## Cd5Nb5O17 (space group Pnnm)
ML-r2SCAN meta-GGA results
reflectivity at 450 nm: 16.5 %

## YBiCo2S5 (space group P21/m)
ML-r2SCAN+U+rVV10 results
lowest energy among non-FM spin configurations, referenced to FM: -74 meV per magnetic atom